Machine-learning estimates, not calculations

| Compound | Theory | Work of separation [J/m²] |
|---|---|---|
| cubic GaSb (110) deposited on rhombohedral RbDyO₂ (0001) | ML-estimated r2SCAN+rVV10 | 0.25 |
| I4/mmm K2UO4(001) on Fm-3m MgO(100) | ML-estimated r2SCAN+rVV10 | 0.53 |
| orthorhombic Ca₃VN₃ (001) deposited on antifluorite Na₂O (110) | ML-estimated r2SCAN+rVV10 | 1.25 |
| Immm V3B4(001) on F-43m NiMnSb(111) | ML-estimated r2SCAN+rVV10 | 3.89 |